Output of a DFT surrogate for real and hypothetical materials

Q: What does ML-r2SCAN give for Pd5BaAs3 in Cmcm, No. 63?
A: The lowest plasmon is 13.0 eV.

Task: estimate the ML-r2SCAN+rVV10 result for La4CTeS2 in P2/m.
Answer: lowest plasmon 12.4 eV

Q: What does ML-r2SCAN+rVV10 give for NbZn3Sb5 in P6_3/mcm, No. 193?
A: The lowest plasmon is 16.0 eV.

Task: estimate the ML-r2SCAN result for ZnRh8 in I4/mmm, No. 139.
Answer: lowest plasmon 12.9 eV

Task: estimate the ML-r2SCAN result for Pd2TcGa in P4/mmm.
Answer: lowest plasmon 14.7 eV

Task: estimate the ML-r2SCAN result for IrAu2Sn in P6/mmm.
Answer: lowest plasmon 13.6 eV

Q: What does ML-r2SCAN give for Ge2ZnIn in P4/mmm, No. 123?
A: The lowest plasmon is 13.8 eV.

Q: What does ML-r2SCAN give for Hf4V4FeGe16Ru7 in P4mm, No. 99?
A: The lowest plasmon is 19.8 eV.

Task: estimate the ML-r2SCAN result for Zr4MnNb6Zn3In in P2/c.
Answer: lowest plasmon 17.1 eV

Q: What does ML-r2SCAN give for Hf3NiTa4 in P21/c?
A: The lowest plasmon is 20.1 eV.

Q: What does ML-r2SCAN give for TiMn7Al16 in P-4m2?
A: The lowest plasmon is 17.7 eV.

Q: What does ML-r2SCAN give for Sn5Ni2Sc4 in C2/m, No. 12?
A: The lowest plasmon is 14.4 eV.

Task: estimate the ML-r2SCAN result for CuIn2S4 in P2_1/m, No. 11.
Answer: lowest plasmon 6.4 eV

Q: What does ML-r2SCAN give for MnCa2 in Fm-3m, No. 225?
A: The lowest plasmon is 7.2 eV.

Q: What does ML-r2SCAN+rVV10 give for Ir2Te3S in P6_3mc, No. 186?
A: The lowest plasmon is 20.1 eV.

Task: estimate the ML-r2SCAN result for Pd7Y3Ge4 in C2/m, No. 12.
Answer: lowest plasmon 14.3 eV

Task: estimate the ML-r2SCAN result for Zn2TaSi in P2_1/m, No. 11.
Answer: lowest plasmon 17.9 eV

Task: estimate the ML-r2SCAN+rVV10 result for Ti2AgS6 in C2/m.
Answer: lowest plasmon 18.4 eV

Q: What does ML-r2SCAN give for VNi4Ge in C2/m?
A: The lowest plasmon is 18.2 eV.

Task: estimate the ML-r2SCAN result for CaAg2In3 in P6/mmm.
Answer: lowest plasmon 10.6 eV

Task: estimate the ML-r2SCAN result for InZn13Y6Li in I4/mmm, No. 139.
Answer: lowest plasmon 13.0 eV

Q: What does ML-r2SCAN give for SeFe4In in F-43m, No. 216?
A: The lowest plasmon is 16.0 eV.

Task: estimate the ML-r2SCAN result for La3Na4B2H7 in Cm, No. 8.
Answer: lowest plasmon 7.9 eV

Task: estimate the ML-r2SCAN result for Pd18Zn18Sc2Ca in Pmma, No. 51.
Answer: lowest plasmon 11.1 eV